ML estimates for real and hypothetical materials

Within ML-r2SCAN+rVV10, monoclinic Ca6As2PBr3 in No. 12 is found to have a mh of 1.79 m_e. Within ML-r2SCAN+U, FeTi3TaO10 in Fdd2 is found to have a shear elastic modulus of 86 GPa. the monoclinic PtAgZn4 (001) surface in No. 12 was studied in ML-RPBE, where its E_ads(O) from RPBE equals 0.79 eV. a crystalline HfCrN2/amorphous HfO2 gate stack was studied in ML-r²SCAN (remark: a learned potential made the glass; this method failed a lab check), where its effective gate work function φm,eff equals 3.67 eV. Within ML-HSE06+SOC, the In0.5625Ga0.4375As/In0.1875Al0.8125As heterojunction, (001) orientation, at the in-plane lattice constant of InAs0.5P0.5 (remark: this method failed a lab check) is found to have a VBM of In0.5625Ga0.4375As relative to In0.1875Al0.8125As of 0.29 eV. Within ML-r²SCAN, Sc3Ti2S in Immm (remark: without LO-TO splitting) is found to have a highest-frequency Γ mode without LO–TO splitting of 305 cm⁻¹. the tetragonal Cu2ZnSiTe4(001)/cubic SrTiO3(100) heterointerface was studied in ML-r2SCAN+rVV10 with HSE06 band edges, where its VBM of Cu2ZnSiTe4 relative to SrTiO3 equals 2.22 eV. δ-NbN(100) on triclinic CaGe2O5(100) was studied in ML-r2SCAN+rVV10 with HSE06 band edges (remark: this method failed a lab check), where its n-SBH equals 0.72 eV.